Crystal & Space group & Functional & Result \\
\hline
Ga₃Sn₅ & I4₁, no. 80 & ML-DFT-r2SCAN & mean linear CTE at 300 K 16.4 10⁻⁶/K \\
HgSrTe₂ & I4/mcm, no. 140 & ML-DFT-r2SCAN & mean linear CTE at 300 K 23.0 10⁻⁶/K \\
MnTiZr₄C₆ & Fm-3m, no. 225 & ML-DFT-r2SCAN & mean linear CTE at 300 K 6.5 10⁻⁶/K \\
Ni₁₂CrTi₃ & Cmmm, no. 65 & ML-r2SCAN, quasi-harmonic to first order & r²SCAN orientation-averaged coefficient of linear thermal expansion at 300 K 9.8 10⁻⁶/K \\
BeSrGe & P6₃/mmc, no. 194 & ML-r2SCAN, quasi-harmonic to first order & r²SCAN orientation-averaged coefficient of linear thermal expansion at 300 K 12.3 10⁻⁶/K \\
InCuSi₂P₄ & I-4, no. 82 & ML-r2SCAN+rVV10, quasi-harmonic to first order & r²SCAN orientation-averaged coefficient of linear thermal expansion at 300 K 5.3 10⁻⁶/K \\
Lu₂Te₃ & R-3c, no. 167 & ML-r2SCAN, quasi-harmonic to first order & r²SCAN orientation-averaged coefficient of linear thermal expansion at 300 K 8.6 10⁻⁶/K \\
Cr₂BaAsO₁₀ & P-1, no. 2 & ML-DFT-r2SCAN & mean linear CTE at 300 K 15.4 10⁻⁶/K \\
RhN & I4₁/amd, no. 141 & ML-DFT-r2SCAN & mean linear CTE at 300 K 5.1 10⁻⁶/K \\
MgP₂O₆ & P4₂/mnm, no. 136 & ML-DFT-r2SCAN & mean linear CTE at 300 K 6.1 10⁻⁶/K \\
Ag₄Cu₃Zn₂BeCa₈ & R-3m, no. 166 & ML-DFT-r2SCAN & mean linear CTE at 300 K 19.0 10⁻⁶/K \\
Sn₃Ba₂Sb₆ & Pnma, no. 62 & ML-r2SCAN+rVV10 & mean linear CTE at 300 K 14.0 10⁻⁶/K \\
Ag₆Ta₂NdCsTe₁₀ & P1, no. 1 & ML-DFT-r2SCAN & mean linear CTE at 300 K 19.1 10⁻⁶/K \\
SrCa2F6 & P-31m & ML-r2SCAN, quasi-harmonic to first order & r²SCAN orientation-averaged coefficient of linear thermal expansion at 300 K 15.4 10⁻⁶/K \\
Hg3Ti6N5 & P63/mmc & ML-r2SCAN, quasi-harmonic to first order & r²SCAN orientation-averaged coefficient of linear thermal expansion at 300 K 9.5 10⁻⁶/K \\
ordered S₂Ge₀.₅Si₀.₅ & R-3m, no. 166 & ML-r2SCAN, quasi-harmonic to first order & r²SCAN orientation-averaged coefficient of linear thermal expansion at 300 K 13.3 10⁻⁶/K \\